Compound & Method & Remark & Work per unit area to separate the interface into two free surfaces [J/m²] \\
\hline
orthorhombic LaYO$_3$ (100)/Co2Si-type Ni$_2$Ge (100) & ML-r²SCAN+rVV10 & this method failed a lab check & 1.71 \\
fcc Cu (100)/cubic Bi$_4$Si$_3$O$_{12}$ (110) & ML-r²SCAN+rVV10 & this method failed a lab check & 0.98 \\
cubic LiBr (100)/orthorhombic PdSe$_2$ (001) & ML-r²SCAN+rVV10 & this method failed a lab check & 0.30 \\
B2 HoHg (110)/cubic Laves phase YRh$_2$ (111) & ML-r²SCAN+rVV10 & this method failed a lab check & 3.13 \\
monoclinic Ni$_3$Sn$_4$ (001)/orthorhombic Ca$_2$SnO$_4$ (101) & ML-r²SCAN+rVV10 & this method failed a lab check & 1.16 \\
orthorhombic NiGe (011)/rhombohedral InSe (0001) & ML-r²SCAN+rVV10 & this method failed a lab check & 0.41 \\
B1 MgO (100)/β-SiB$_3$ (010) & ML-r²SCAN+rVV10 & this method failed a lab check & 0.62 \\
Pm-3m TbMg(100) on P63/mmc WS2(0001) & ML-r²SCAN+rVV10 & this method failed a lab check & 1.45 \\
hexagonal WC (10-10)/cubic ZnAl$_2$O$_4$ (100), fit 2 & ML-r²SCAN+rVV10 & this method failed a lab check & 1.81 \\
rhombohedral RbHoO$_2$ (10-11)/trigonal Pr$_2$O$_2$Se (0001) & ML-r²SCAN+rVV10 & this method failed a lab check & 0.70 \\
tetragonal Mo$_5$Si$_3$ (101)/tetragonal TeO$_2$ (100) & ML-r²SCAN+rVV10 & this method failed a lab check & 2.65 \\
orthorhombic CuTe (001)/cubic SiC$_2$N$_4$ (100) & ML-r²SCAN+rVV10 & this method failed a lab check & 0.22 \\
cubic TiW (100) [bcc (100)]/hexagonal Hf (10-11) & ML-r²SCAN+rVV10 & this method failed a lab check & 4.25 \\
cubic Sc$_3$InN (100)/cubic HfN (100) & ML-r²SCAN+rVV10 & this method failed a lab check & 2.44 \\
pyrochlore-type La$_2$Zr$_2$O$_7$ (110)/cubic BAs (100), fit 2 & ML-r²SCAN+rVV10 & this method failed a lab check & 1.19 \\
Cm InGa3N4(010) [wurtzite (11-20)] on P-4m2 AlInP2(100) [zincblende (110)], fit 3 & ML-r²SCAN+rVV10 & this method failed a lab check & 1.56 \\
P-4m2 AlInAs2(112) [zincblende (110)] on I-4 Cu2ZnSnS4(100) & ML-r²SCAN+rVV10 & this method failed a lab check & 1.05 \\
P42/mnm MoO2(100) on P3221 SiO2(01-11), fit 2 & ML-r²SCAN+rVV10 & this method failed a lab check & 1.84 \\
cubic CoSi (100)/cubic ScNiSb (110) & ML-r²SCAN+rVV10 & this method failed a lab check & 2.65 \\
hexagonal WC (11-20)/inverse perovskite Ti$_3$InN (100) & ML-r²SCAN+rVV10 & this method failed a lab check & 4.95 \\
rhombohedral MgAl$_2$Se$_4$ (0001)/cubic Cu$_3$Au (100) & ML-r²SCAN+rVV10 & this method failed a lab check & 0.77 \\
hexagonal WS$_2$ (0001)/cubic MgAl$_2$O$_4$ (110), fit 2 & ML-r²SCAN+rVV10 & this method failed a lab check & 0.35 \\
tetragonal MoSi$_2$ (001)/orthorhombic InOF (101) & ML-r²SCAN+rVV10 & this method failed a lab check & 1.86 \\
orthorhombic PtSi (100)/cubic ZrO$_2$ (111) & ML-r²SCAN+rVV10 & this method failed a lab check & 1.41 \\